Estimates, from a fitted model

For each compound: ML-estimated band gap energy [eV]; ML-estimated formation enthalpy per atom [eV/atom]; ML-estimated dielectric constant; ML-estimated shear modulus [gigapascals]
Cs2TiAg1.94Cu0.06S4 is 2.4 -1.13 9.0 15
R-3 TiGeO3 is 2.1 -2.50 21.2 31
Tm0.43Yb0.57VO4 (thulium ytterbium vanadium oxide) is 3.6 -3.16 11.6 56
Al(BrO3)3 is 5.3 -0.51 7.0 19
Tl6Se0.5S0.5I4 is 1.8 -0.56 23.5 6.5
Pnma NbP0.6V0.4O5 is 3.0 -2.64 20.3 49
Na2Cu4O3 (sodium copper oxide) is 2.3 -0.97 9.0 21
Ag2Cd0.02Hg0.98GeSe4 is 1.0 -0.24 14.7 14
MgZn2.99Ge0.01S4 is 3.9 -1.20 7.9 28
Mg2ZnN2 (magnesium zinc nitride) is 2.1 -0.64 11.6 62
Mg2Ge0.13Sn0.87 is 0.36 -0.27 23.6 34
Mo0.3W0.7S2 is 2.0 -0.92 11.5 42
AgAl0.3In0.7Se2 (silver aluminum indium selenide) is 1.6 -0.54 9.8 15
Pnma Sb2H3Cl9 is 4.0 -0.75 10.6 5.3
Bi4Br3O4F is 2.8 -1.37 47.0 25
Pnma RbMn(SeS3)2 is 1.9 -0.47 9.0 9